Estimated by a model fitted to DFT

Q: What does ML-estimated DFT-HSE06 give for La on Hf's site next to interstitial K in monoclinic HfO2 (space group P21/c)?
A: The complex binding energy (energy cost of separating the pair) for (La_Hf–K_i)⁺ from La_Hf⁰ + K_i⁺ is 0.24 eV.

Task: estimate the estimated DFT-r2SCAN result for tellurium-vacancy-assisted migration of tellurium-site nitrogen in CdTe (space group F-43m, #216) (zinc-blende, q=+1).
Answer: migration barrier 1.48 eV

Q: What does ML-predicted DFT-HSE06 give for the yttrium-zinc pair (Y_Zr–Zn_Zr) in ordered Hf0.5Zr0.5O2 (space group Pc, #7) (an ordered alloy) (remark: shallow levels aren't counted)?
A: The (0/+) defect level above the top of the valence band is 0.63 eV.

Task: estimate the ML-predicted DFT-HSE06 result for the nitrogen-nitrogen pair (N_Ga–N_i) in wurtzite GaN (space group P6_3mc, #186).
Answer: complex binding energy (energy cost of separating the pair) for (N_Ga–N_i)⁻ from N_Ga⁰ + N_i⁻ 3.55 eV

Task: estimate the surrogate DFT-HSE06 result for In migration by the vacancy mechanism in SiC (space group P63mc) (4H, on C's site, paired with a vacancy of C, charge +1).
Answer: migration barrier 6.62 eV

Task: estimate the estimated DFT-HSE06 result for the boron-niobium pair (B_Si–Nb_Si) in Si2N2O (space group Cmc2_1, #36) (remark: shallow levels aren't counted).
Answer: (2-/-) defect level above the top of the valence band 5.07 eV

Q: What does surrogate DFT-HSE06 give for Br on As's site next to K on Ga's site in zinc-blende GaAs?
A: The complex binding energy (energy cost of separating the pair) for (Br_As–K_Ga)⁰ from Br_As²⁺ + K_Ga²⁻ is 1.83 eV.

Task: estimate the ML-predicted DFT-HSE06 result for the vacancy-carbon pair (V_Si–C_i) in α-quartz SiO2 (space group P3_221, #154) (remark: shallow levels aren't counted).
Answer: (2-/-) defect level above the top of the valence band 4.91 eV